Learned estimates of DFT results

ML-HSE06+SOC predicts that the AlP/Sn heterojunction (substrate: Ge(110)) (remark: this method failed a lab check) has a conduction band step from AlP to Sn of 0.02 eV.
an ML model of the study of a defect (r2SCAN, against HSE06's band edges) predicts that Eu(Ag) in CdAg₂SiTeS₃ [#8] (remark: further charges may be stable) has a mid-gap defect formation energy in the most favourable chemical-potential limit of 1.31 eV.
ML-r2SCAN gives MnW on amorphous Al2O3 (remark: a learned potential made the glass; this method failed a lab check) an effective workfunction Φ_eff of 4.11 eV.
ML-r2SCAN and r2SCAN+rVV10 predicts that TcMgLaBr₉ [#82] has a total (electronic + ionic) dielectric constant of 8.0.
ML-r2SCAN on a learned potential's paths gives Gd migration by the interstitial mechanism in Gd2WO6 [P212121] (charge: 3, path: the easiest) a migration energy barrier of 0.58 eV.
ML-r2SCAN+rVV10 gives amorphous Si70Nb30 oxynitride with 17% N (remark: a learned potential made the glass) a mass density of 3.11 g/cc.
ML-HSE06 gives NbSnLuO₆ [#102] an optical dielectric constant of 4.34.
an ML model of a learned potential gives amorphous MgO-Y₂O₃ (molar ratio 78.8:21.2) a mass density of 3.92 g/cc.
ML-r2SCAN, quasi-harmonic to first order gives InHgO₂ [#166] a mean linear thermal expansion coefficient at 300 K from r2SCAN of 7.8 ×10⁻⁶ K⁻¹.
ML-r2SCAN predicts that Y₃AsO₇ [#62] (remark: without LO-TO splitting) has a top zone-centre optical mode of 788 cm⁻¹.
ML-r2SCAN+rVV10 gives neutral Va(Si) in Zr₃SiO [#63] (silicon-rich environment) a defect formation energy of 3.73 eV.
ML-r2SCAN gives amorphous SiO2/HfO2 with an oxide layer of 50% Na and 50% Bi (remark: a learned potential made the glass; this method failed a lab check; the HfO2 is largely crystalline) a ΔV_T of -1.239 V.